Surrogate-model predictions

The nearest-neighbour pair of substitutional Ti on the Mg site and the Lu-on-Mg substitution in rock-salt MgO was studied in ML-estimated HSE06 (remark: shallow levels aren't counted), where its transition level above valence band (+2/+1) equals 4.36 eV.